ML estimates for possibly hypothetical materials (not calculations)

* baddeleyite-type ZrO2(−111) covered by Cd(0001): ML-r2SCAN+rVV10 (remark: this method failed a lab check) wetting angle θ 79 deg
* Sn-terminated SrSnO3(010) covered by Cu(111): ML-r2SCAN+rVV10 (remark: this method failed a lab check) wetting angle θ 96 deg
* Pd2Si(11−21) covered by Ni(111): ML-r2SCAN+rVV10 (remark: this method failed a lab check) wetting angle θ 63 deg
* anatase-type TiO2(101) covered by Ti(0001): ML-r2SCAN+rVV10 (remark: this method failed a lab check) wetting angle θ 77 deg